Estimates from a network trained on simulations for materials that may not exist.

compound  space group  theory  remark  result
tetragonal InGaAs2(112) [zincblende (110)]/cubic BaSnO3(110) heterostructure, lattice match 4  -  ML-r2SCAN+rVV10 with HSE06 band edges  -  VBM of InGaAs2 relative to BaSnO3 3.12 eV
cubic CdTe(110)/tetragonal OsAl2(001) heterostructure  -  ML-r2SCAN+rVV10 with HSE06 band edges  -  VBM of CdTe relative to OsAl2 -0.42 eV
SrGePd2Ga2  P-3m1  ML-r2SCAN  -  shear elastic modulus 28.9 GPa
Ag(001)–WB(112) interface  -  ML-r2SCAN+rVV10  this method failed a lab check  interfacial work of separation 2.35 J/m²